Surrogate-model predictions (not simulated directly)

Formula & Space group & System & Theory & Remark & Result \\
\hline
K$_{2}$InCl$_{8}$ & C2/m, #12 & - & ML-r2SCAN+rVV10 & - & formation energy -1.41 eV per atom \\
Ge$_{0.53125}$Si$_{0.46875}$/Ge$_{0.90625}$Si$_{0.09375}$ on Si$_{0.5625}$Ge$_{0.4375}$(001) & - & - & ML-HSE06 with spin–orbit coupling & this method failed a lab check & electron barrier from the first layer into the second 0.17 eV \\
YVSeSO8 & C2/m & - & ML-HSE & - & electronic permittivity 3.23 \\
amorphous Al$_{31.6}$Ta$_{8.4}$O$_{43.2}$N$_{16.8}$ & - & - & ML-r²SCAN & a learned potential made the glass & formation energy -2.48 eV/atom \\
LaRh$_{6}$Si$_{4}$ & P$\bar{6}$m2, #187 & - & ML-r²SCAN & - & plasma frequency 3.20 eV \\
CuAu(101) on MoB(110) (α-MoB structure) & - & - & ML-r2SCAN+rVV10 & this method failed a lab check & work of separation 2.86 J/m² \\
SrCa$_{3}$Si$_{2}$ & Pmc2$_{1}$, #26 & temp. 300 K & ML-r²SCAN & - & isotopically pure lattice thermal conductivity 1.74 W/(m K) \\
MnPdSeO6 & P-1 & (113) surface & ML-r²SCAN & - & surface energy 0.84 J/m² \\
amorphous Si51Ti49 oxynitride with 39% N & - & - & an ML model of a learned potential & - & density 3.44 g/cm³ \\
C$_{8}$H$_{12}$S$_{2}$ & Cmce, #64 & (001)-oriented surface, from the bulk band edges & ML-r2SCAN+rVV10 & - & ionization potential 5.07 eV \\
La4FeSb2S10 & Pbcm & neutral Fe vacancy, Fe-rich & ML-r²SCAN & - & formation energy 0.35 eV \\
Mg$_{5}$AgIn & Pmmn, #59 & - & ML-r²SCAN & - & shear modulus 23.1 GPa \\
amorphous Si$_{33.1}$Zr$_{6.8}$O$_{21.1}$N$_{39.1}$ & - & - & ML-r²SCAN & a learned potential made the glass & static dielectric constant 9.7 \\
orthorhombic Sr$_{2}$Nb$_{2}$O$_{7}$(010) contacted by cubic FeNi$_{3}$(111) & - & - & ML-r2SCAN+rVV10 with HSE06 band edges & this method failed a lab check & electron barrier 0.01 eV \\
amorphous (Si$_{0.96}$Zr$_{0.04}$)O$_{2}$ & - & - & ML-r2SCAN+rVV10 & a learned potential made the glass & Young's modulus 67 GPa \\
AlSb/In$_{0.0625}$Al$_{0.9375}$As$_{0.3125}$Sb$_{0.6875}$ on In$_{0.125}$Al$_{0.875}$Sb(001) & - & - & ML-HSE06 with spin–orbit coupling & this method failed a lab check & electron barrier from the first layer into the second -0.26 eV \\